Estimates, from a fitted model

# ML-estimated formation enthalpy [eV per atom]; ML-estimated atomic volume [Å³]; ML-estimated volume modulus [GPa]; ML-estimated melting point [K]
Sr₅V₃ is 0.17 36.2 21 1014
CuPO₅H₃ is -1.55 9.58 43 796
TeS (P4₂/mmc) is 0.01 27.7 18 594
Ti₂CuO₅ is -2.68 10.75 150 1794
CuCs₆SeO₇ is -1.53 24.0 27 934
NbAl₀.₉₈Cu₁.₀₂ is -0.32 14.79 160 1571
Ba₂Co₅ClO₉ is -1.71 14.23 90 1494
YbSiF₇ is -3.81 12.82 46 993
Ta₂Cu₃O₈ is -2.01 11.90 90 1671
SiNiO₃ is -2.38 10.12 140 1771
Fe₃S₂ is -0.42 13.71 100 1287
Ga₂Sb₆Pt₃ is -0.46 22.9 100 1029
RbCd₃F₇ is -2.54 15.15 63 1186
PrW₂S₉ is -0.83 23.8 29 1111
CsFeO2 is -1.79 18.61 59 1533
Co₂TiMn (Fm3̄m) is -0.34 12.48 180 1691
Cs(CuS)2 (I4/mmm) is -0.70 21.9 39 1112
Eu2Cu2O5 (Pna21) is -2.25 12.90 110 1713
CdGe3Fe3Se13Cu6 is -0.35 22.1 63 1003
Eu2Na6MnTe2Se4 is -1.42 28.5 30 1254
KNaO is -1.36 17.13 40 1044
Tb₂Te₃ is -1.60 30.9 54 1797
Bi₃Pt₂ (I4/mmm) is -0.28 24.2 100 1005
GdBrS (R-3m) is -2.30 28.2 32 1532
Sr₀.₉₅Ba₀.₀₅I₂O₆ is -1.18 16.79 34 941
TbAlCo₂ is -0.39 16.15 110 1501
Cr₂N₁₁Na₃Zn₉ is -0.25 12.13 110 1333
LuNi₃ (P6₃/mmc) is -0.41 13.90 140 1624
GeMnNb₂ is -0.38 15.59 190 1972
C₆Br₆ (P2₁/c) is 0.09 21.2 12 577
Mg₃SnBr₁₀ is -1.43 29.9 16 654
Cd₃N₂ is 0.25 15.48 110 1177